Calculated results with some random noise added

Q: What does approximate HSE06 give for Si on the Hf site beside Al on the Hf site in ferroelectric orthorhombic HfO2?
A: The -1/-3 level relative to the VBM is 5.56 eV.

Task: estimate the approximate HSE06 result for a single Ga atom replacing Si paired with Al occupying one Si site at nearest-neighbour distance in silicon.
Answer: 0/-1 thermodynamic level (from VBM) 0.93 eV

Task: estimate the approximate HSE06 result for P in place of one Si atom next to the Si vacancy in low quartz (SiO2) (remark: P_Si–v_Si(+1) may not be converged).
Answer: binding energy with the Fermi level at the valence band's top 1.2 eV

Task: estimate the approximate HSE06 result for O on C's site next to P on Si's site in 3C-SiC.
Answer: ε(+3/+2) measured down from the conduction band edge 2.29 eV

Q: What does approximate HSE06 give for a gallium vacancy beside nitrogen at an oxygen site in β-Ga2O3 (remark: N_O–v_Ga can rearrange into a lower defect; v_Ga(+1) can rearrange into a lower defect; the host may rearrange around v_Ga(+1); v_Ga can rearrange into a lower defect)?
A: The binding energy (positive if they attract) (N_O(+2) + v_Ga(+1) → N_O–v_Ga(+3)) is 6.16 eV.

Task: estimate the approximate HSE06 result for N on O's site next to Y on Zr's site in monoclinic ZrO2.
Answer: fixed-charge binding energy (q = +4) 1.46 eV

Q: What does approximate HSE06 give for a La_Al substitution beside carbon replacing an oxygen atom in alpha-Al2O3 (remark: C_O–La_Al(-2) has rearranged away from the named sites)?
A: The transition level above valence band (-1/-2) is 5.49 eV.

Task: estimate the approximate HSE06 result for the N_O-Ti_In complex in bixbyite In2O3 in Ia-3.
Answer: complex binding energy, N_O(-1) + Ti_In(+1) → N_O–Ti_In(0) 0.62 eV

Task: estimate the approximate HSE06 result for N migration by the interstitial mechanism in InGaZnO4 in P2/m (ordered crystalline, charge -1).
Answer: rate-limiting migration barrier (along [0 1 0]) 1.12 eV

Q: What does approximate HSE06 give for tantalum on the hafnium site in Hf0.5Zr0.5O2 in hafnia's polar orthorhombic form, with Hf and Zr in alternate (001) planes?
A: The transition level above valence band (+1/0) is 4.33 eV.

Task: estimate the approximate HSE06 result for Mg on C's site in cubic diamond (C).
Answer: -1/-2 ionization level above the VBM 2.87 eV